Surrogate-model predictions

At the estimated r2SCAN+rVV10 level, the CaIr2P2 (10-10)/CsPbF3 (100) interface shows a work of separation of 1 J/m².